Rough figures, taken from calculations and perturbed at random

Task: estimate the approximate HSE06 result for the Va_Al–Va_O complex in theta-Al2O3 (C2/m, monoclinic).
Answer: transition level above valence band (-2/-3) 5.3 eV

Q: What does approximate HSE06 give for vanadium (V, which isn't a vacancy) on Si's site next to interstitial H in 4H-SiC (P63mc)?
A: The transition level above valence band (0/-1) is 2.34 eV.

Task: estimate the approximate HSE06 result for the La_Hf–S_O complex in monoclinic HfO2 (remark: a level of La_Hf–S_O may be missing).
Answer: transition level above valence band (+1/-1) 2.97 eV